# Learned estimates of DFT results for real and hypothetical materials (not first-principles results)

Task: estimate the ML-r2SCAN+rVV10 result for a-Si–B–Al–O (21.7 at.% Si, 8.9 at.% B, 5 at.% Al and 64.3 at.% O) (remark: a learned potential made the glass).
Answer: density 2.2 g/cm³